Estimates for ideal, clean interfaces

ML-estimated r2SCAN+rVV10 run on vanadium (110) (Im-3m)/magnesium titanate (0001) (R-3) stack (remark: this method failed a lab check: work of separation) finished: work of separation (WoS) = 2.34 J/m2
ML-estimated r2SCAN+rVV10 run on molybdenum dioxide (010) (P21/c)/palladium (111) (Fm-3m) stack finished: work of separation (WoS) = 1.72 J/m2
ML-estimated r2SCAN+rVV10 run on magnesium fluoride (100) (P42/mnm)/BaMg2As2 (0001) (P-3m1) stack finished: work of separation (WoS) = 0.56 J/m2
ML-estimated r2SCAN+rVV10 run on Cu3Sn (001) (Pmmn)/silver (100) (Fm-3m) stack finished: work of separation (WoS) = 1.76 J/m2
ML-estimated r2SCAN+rVV10 run on lithium (110) in contact with anatase-structured titanium dioxide (101) (remark: this method failed a lab check: a work of adhesion's change between two substrates) finished: interfacial cleavage energy = 2.12 J/m2
ML-estimated r2SCAN+rVV10 run on Im-3m Na(111) on Pm-3m FeRh(100) finished: work of separation (WoS) = 1.83 J/m2
ML-estimated r2SCAN+rVV10 run on manganese aluminum (001) (P4/mmm)/zinc phosphide (001) (P42/nmc) stack (remark: this method failed a lab check: work of separation) finished: work of separation (WoS) = 2 J/m2
ML-estimated r2SCAN+rVV10 run on NaRhO2 (0001) (R-3m)/tantalum pentoxide (110) (C2/c) stack finished: work of separation (WoS) = 1.74 J/m2
ML-estimated r2SCAN+rVV10 run on Pb(111) on KTaO3(110) (cubic perovskite structure) (remark: this method failed a lab check: a work of adhesion's change between two substrates) finished: interfacial cleavage energy = 0.44 J/m2
ML-estimated r2SCAN+rVV10 run on silicon (111) (Fd-3m)/silver iodide (100) (F-43m) stack finished: work of separation (WoS) = 1.34 J/m2
ML-estimated r2SCAN+rVV10 run on silver (110) (Fm-3m)/Pd3Sn (111) (Pm-3m) stack finished: work of separation (WoS) = 2.18 J/m2
ML-estimated r2SCAN+rVV10 run on titanium diantimonide (101) (I4/mcm)/silver aluminum sulfide (110) (I-42d) stack (remark: this method failed a lab check: work of separation) finished: work of separation (WoS) = 0.89 J/m2
ML-estimated r2SCAN+rVV10 run on P63mc Ru7B3(0001) on Fm-3m YH2(111) finished: work of separation (WoS) = 3.5 J/m2
ML-estimated r2SCAN+rVV10 run on YGe (001) (Cmcm)/barium carbonate (001) (Pnma) stack (remark: this method failed a lab check: work of separation) finished: work of separation (WoS) = 1.08 J/m2
ML-estimated r2SCAN+rVV10 run on calcium (001) in contact with yttrium orthosilicate (001) (remark: this method failed a lab check: a work of adhesion's change between two substrates) finished: interfacial cleavage energy = 1.26 J/m2
ML-estimated r2SCAN+rVV10 run on P63/mmc Ti2InN(0001) on F-43m ZnSe(111)B (remark: this method failed a lab check: work of separation) finished: work of separation (WoS) = 3.1 J/m2
ML-estimated r2SCAN+rVV10 run on trititanium aluminide (10-10) (P63/mmc)/platinum monogermanide (001) (Pnma) stack finished: work of separation (WoS) = 3.58 J/m2
ML-estimated r2SCAN+rVV10 run on P4/mmm Ba2Nb5O9(001) on P63/mmc MoSe2(0001) (remark: this method failed a lab check: work of separation) finished: work of separation (WoS) = 0.98 J/m2
ML-estimated r2SCAN+rVV10 run on Fm-3m NbC(100) on P63/mmc Tc(0001) finished: work of separation (WoS) = 3.52 J/m2
ML-estimated r2SCAN+rVV10 run on Pm-3n Mo3Ga(100) on R-3m Sr2NI(0001) (remark: this method failed a lab check: work of separation) finished: work of separation (WoS) = 0.59 J/m2
ML-estimated r2SCAN+rVV10 run on Y(0001) on YAlO3(001) (orthorhombic perovskite structure) (remark: this method failed a lab check: a work of adhesion's change between two substrates) finished: interfacial cleavage energy = 2.1 J/m2
ML-estimated r2SCAN+rVV10 run on nickel disilicide (110) (Fm-3m)/copper niobium sulfide (110) (P-43m) stack (remark: this method failed a lab check: work of separation) finished: work of separation (WoS) = 1.05 J/m2
ML-estimated r2SCAN+rVV10 run on P-3m1 Co2AlSi2(0001) on I23 Bi12SiO20(110) (remark: this method failed a lab check: work of separation) finished: work of separation (WoS) = 0.99 J/m2
ML-estimated r2SCAN+rVV10 run on Pd3Sn (100) (Pm-3m)/osmium diphosphide (101) (Pnnm) stack (remark: this method failed a lab check: work of separation) finished: work of separation (WoS) = 3.12 J/m2